Q: What does ML-HSE06 hybrid DFT give for NiPtSe₄ in P2/m, monoclinic?
A: The predicted bandgap is 0.0 eV.

Task: estimate the ML-HSE06 hybrid DFT result for Ba₂SnGeC in P2₁/m, monoclinic.
Answer: predicted bandgap 0.0 eV

Task: estimate the ML-HSE06 hybrid DFT result for SrIn₁₅O₂₄ in R3̄, rhombohedral.
Answer: predicted bandgap 0.0 eV

Task: estimate the ML-HSEsol result for Ti₁₆MnVBi₂Sb₂ in I4/mmm, tetragonal.
Answer: predicted bandgap 0.0 eV